# Output of a DFT surrogate (not calculations)

amorphous Sb50Sn29W21 oxide; ML-r²SCAN+rVV10 (remark: a learned potential made the glass); material density: 6.08 g cm⁻³
ErCuGe in P-6m2, hexagonal, (10-12) slab; ML-r²SCAN; surface formation energy: 1.36 J m⁻²